ML estimates

Formula & Symmetry & Case & Theory & Result \\
\hline
Ta6CoAs2 & P-62m & - & ML-DFT (r2SCAN) & spin polarization at E_F 2 % \\
Zn10Cd15P12N8 & Cmce & - & ML-HSE06 with spin–orbit coupling & effective hole mass for density of states calculations 0.9 m_0 \\
Pb2InFeO6 & P21/c & - & ML-DFT (r2SCAN) & Poisson's coefficient ν 0.32 \\
Y15Al7CuPd14 & C2 & - & ML-DFT (r2SCAN) & elastic stiffness C11 130 GPa \\
Lu3ScO6 & Cmc21 & - & ML-r²SCAN and HSE06 & maximum shear piezoelectric coefficient d 8 pC/N \\
Li4BePF9 & I4/mcm & - & ML-r²SCAN with spin–orbit coupling & conduction band spin-splitting energy 0 meV \\
Cu6Ga8Ge & P1 & - & ML-DFT (r2SCAN) & imaginary part of the interband dielectric function at 3 eV 13 \\
CaAg2GaSn & P42/mnm & - & ML-DFT (r2SCAN) & unscreened Drude plasma energy 5.4 eV \\
Sc5NiZn2 & Pbam & - & ML-DFT (r2SCAN) & current spin polarization -4 % \\
Y3BiO6 & R-3 & Zn dopant on an Y site & ML-r²SCAN, against HSE06's band edges & distance of the deepest charge transition level from the closer band edge 0.8 eV \\
Y5PtCu4 & P4/mmm & - & ML-DFT (r2SCAN) & dip reflectivity R_dip 29 % \\
ZrVZn4 & R3m & - & ML-DFT (r2SCAN) & Debye temperature θ_D 415 K \\
(NH4)2SnCl4 & Cmce & - & ML-HSE06+D3 & magnetization M 0.00 Bohr magnetons per atom \\
Mg2Sc8Zn6Rh & R-3m & - & ML-DFT (r2SCAN) & reflectivity (550 nm) 52 % \\
CrRu3In2 & P4/mmm & - & ML-DFT (r2SCAN) & reflectivity (450 nm) 53 % \\
MnGa2 & Cmmm & - & ML-DFT (r2SCAN) & root mean square (RMS) electron velocity on the Fermi surface 4.8 ×10⁵ m/s \\